Surrogate-model predictions

When a Ti3AlN(110) [Pm-3m]/TaNi2(001) [I4/mmm] stack is calculated with surrogate r2SCAN+rVV10, the W_sep is 4.73 J m-2. We ran surrogate r2SCAN+rVV10 on a zirconium monogermanide (110) [Pnma]/PtSb(10-10) [P63/mmc] stack and found that its W_sep is 1.93 J m-2. We ran surrogate r2SCAN+rVV10 on P42/mnm IrO2(110) on P63/mmc GaS(0001) (remark: this method failed a lab check: work of separation) and found that its W_sep is 0.41 J m-2. When a LiAlSi(110) [F-43m]/silver sulfate (011) [Fddd] stack is calculated with surrogate r2SCAN+rVV10, the W_sep is 1.92 J m-2. When a BaAg5(0001) [P6/mmm]/indium fluoride (0001) [R-3c] stack is calculated with surrogate r2SCAN+rVV10 (remark: this method failed a lab check: work of separation), the W_sep is 1.71 J m-2. When a trivanadium silicide (111) [Pm-3n]/YNi2(111) [Fd-3m] stack is calculated with surrogate r2SCAN+rVV10, the W_sep is 3.44 J m-2. We ran surrogate r2SCAN+rVV10 on a Nb3Te4(10-10) [P63/m]/rubidium iodide (110) [Fm-3m] stack (remark: this method failed a lab check: work of separation) and found that its W_sep is 0.46 J m-2. When I4/m Nb5Te4(110) on Im-3m V(110) is calculated with surrogate r2SCAN+rVV10, the W_sep is 2.37 J m-2.